crystal  space group  case  functional  defect formation energy [eV]
trigonal RbSbSe  P-3m1  neutral V_Rb defect, at the Rb-rich extreme  ML-r2SCAN+rVV10  2.92
Tl3Ir  Pnma  neutral Tl vacancy, Tl-rich  ML-r2SCAN  0.61
Bi4(BO3)4(O2)  P-1  neutral B vacancy, B-rich  ML-r2SCAN  8.36
rhombohedral Tl3Sc5O12  R3  neutral V_O defect, at the O-rich extreme  ML-r2SCAN  2.26